Estimates, from a fitted model

For each compound: ML-estimated static dielectric constant; ML-estimated bulk modulus [GPa]; ML-estimated Debye temperature [K]
As0.2N0.8 (P63/mmc, no. 194) is 5.9 15.4 272
HFe2O5 is 18.7 76 444
YbH3I2O8 is 9.7 40.2 278
MoO2F2 is 8.4 22.3 275
Cs0.8Rb0.2Br (Fm-3m, no. 225) is 6.0 14.8 133
Rb7H12Cl3O8 is 5.7 16.6 206
Cs2ZnGeO4 is 8.8 53 255
MgO3Mo is 12.6 169 580